According to ML-DFT-HSE06, lead ruthenium oxide (PbRuO₃) in No. 62 has a formation enthalpy of -1.02 eV per atom.